hexagonal FeTeO3 (P63/mmc) | ML-DFT-r2SCAN | heat of formation -1.10 eV atom⁻¹
Ho2Si3Ga9 (Cmcm), (100) surface | ML-DFT-r2SCAN | surface energy γ 0.82 J/m2
rhombohedral Cr2IrI2(0001) (R-3m) | ML-RPBE | energy of adsorption of OH (GGA-RPBE) 1.50 eV
amorphous Ge51Si33Y16 oxide | ML-r²SCAN with HSE06's shift (remark: a learned potential made the glass; this method failed a lab check) | predicted Tauc gap 5.20 eV
triclinic ordered Al0.5Ga0.5CuRh(11-2) (P-1) | ML-DFT-r2SCAN | surface energy γ 1.64 J/m2
film of NbBO4(100) on Y2Si2O7(110) | ML-r²SCAN+rVV10 with HSE06 band edges | valence band discontinuity ΔE_v (positive if higher in NbBO4) 0.08 eV
monoclinic Rb2Mg2Ti2GeTe8 (P21/c) | ML-r²SCAN+rVV10 | heat of formation -0.88 eV atom⁻¹
monoclinic Ca2La2MgTi3O12 (C2/m) | ML-DFT-r2SCAN | optical dielectric constant calculated with r2SCAN 5.23